Estimates, from a fitted model

ML-estimated indentation hardness [HV]:
VYB₄, 2200
Hf2La5, 90
iron thioaluminate, 380
VTiZrTaHfSi₅, 1100
Ni₀.₀₄Pd₀.₉₆Se₂, 230
Ge₂Ir₃, 900
Mg2As5, 350
Ag₂KPO₄, 270
Co₀.₅Fe₁.₅₁Mn₀.₀₃Mo₂.₉₈O₈, 675
TbCu6.3Ga5.7, 604
La₀.₄Er₀.₆, 61
GdSi₆, 726
Ta₀.₉₄₅Zr₀.₀₅₅, 220
MnLiGe₂, 450
CoHf₂ (I4/mcm, No. 140), 673
Fe₂.₈V₀.₂Ge, 612